Within an ML model of a learned potential, glassy Ge0.93Ti0.07O1.83N0.12 is found to have a mass per unit volume of 3.30 g/cm3.
Within ML-r2SCAN, the (102) surface of Na2BaMo2O8 in P21/c is found to have an ionization potential of 6.86 eV.
Within ML-r2SCAN+D4, Cl4 Ho1 O2 Sc1 Tm1 in No. 2 (remark: 4f levels left out) is found to have a predicted bandgap energy of 0.62 eV.
an amorphous SiO2/HfO2 stack with an oxide layer whose cations are 50% aluminum and 50% polonium was studied in ML-r2SCAN (remark: a learned potential made the glass; this method failed a lab check; the HfO2 is largely crystalline), where its shift in threshold voltage equals -0.600 V.
Within ML-r2SCAN, Au4 Gd2 O9 in No. 136 is found to have a G-modulus of 39.0 GPa.
Within ML-RPBE, the (101) facet of C4 Sc1 Zr3 in No. 13 is found to have an E_ads(H) from RPBE of -1.15 eV.
glassy Ge26As15Te59 (at.%) was studied in an ML model of a learned potential, where its mass per unit volume equals 5.23 g/cm3.
Bi3 Rh9 Se12 Te4 in No. 162 was studied in ML-r2SCAN+rVV10, where its Drude plasma frequency equals 1.53 eV.
Within ML-r2SCAN+rVV10, the (11-1) facet of C6H6In2FeSe2S2 in No. 15 (from the bulk band edges) is found to have an ionization potential of 4.77 eV.
the Sb(0001)/Hf-terminated SrHfO3(101) interface was studied in ML-r2SCAN+rVV10 (remark: this method failed a lab check), where its interfacial work of separation equals 0.44 J/m².
Within ML-r2SCAN, the (10-11) surface of SrMg2As2 in P-3m1 is found to have an ionization potential of 3.93 eV.
The (010) surface of Mg2Ag7Zn2 in Imm2 was studied in ML-r2SCAN, where its γ_surf equals 0.95 J/m².